Machine-learning estimates, not calculations

Si on Hf's site next to interstitial Cu in HfZrO4 (Pc) (an ordered alloy) was studied in ML-estimated HSE06, where its binding energy (positive if they attract) (Si_Hf(0) + Cu_i(+2) → Si_Hf–Cu_i(+2)) equals 1.15 eV. Within ML-HSE06, Na$_\text{Zr}$-Si$_\text{Zr}$ in monoclinic ZrO$_{2}$ is found to have a binding energy (positive if they attract) (Fermi level at mid-gap) of 0.92 eV. Within ML-HSE06, Ca$_\text{Sn}$-N$_\text{O}$ in cassiterite (SnO$_{2}$) is found to have a binding energy (positive if they attract) (Ca_Sn(0) + N_O(+4) → Ca_Sn–N_O(+4)) of 3.7 eV. N$_\text{O}$-Te$_\text{O}$ in zircon (ZrSiO$_{4}$) was studied in ML-HSE06, where its binding energy (positive if they attract) (between neutral defects) equals 0.62 eV.